Machine-learning estimates, not calculations

With ML-predicted HSE06, we obtain for interstitial Mn diffusion in GeO2 in P42/mnm (rutile, charge +2) a migration barrier of 0.48 eV.

Calculations on O migration by the vacancy mechanism in TiC in Fm-3m (rock-salt, on Ti's site, paired with a vacancy of Ti) with ML-estimated r2SCAN yield a migration enthalpy of 5.44 eV.

Calculations on the +5 state of P in interstitial configuration in wurtzite AlN with ML-estimated r2SCAN yield an energy barrier for diffusion (excluding formation) of 2.85 eV.

With ML-predicted r2SCAN, we obtain for vacancy-mediated Sn_Si (V_Si partner) in charge state +2 in Si in Fd-3m (diamond-cubic) a migration energy of 1.67 eV.

With estimated r2SCAN, we obtain for Si atom at an interstitial site in the 0 charge state in bulk 2H-WS2 a migration energy of 0.83 eV.

Calculations on the interstitial Te atom, q = +2 in GaAs in F-43m (zinc-blende) with ML-r2SCAN yield a kinetic barrier to long-range diffusion of 1.27 eV.

With ML-predicted r2SCAN, we obtain for interstitially diffusing Ni with charge +2 in Ge (diamond-cubic) a migration energy of 0.44 eV.

Calculations on interstitial Ag diffusion in SiGe in F-43m (ordered zinc-blende, charge 0) with ML-predicted HSE06 yield a hopping barrier for long-range diffusion of 0.5 eV.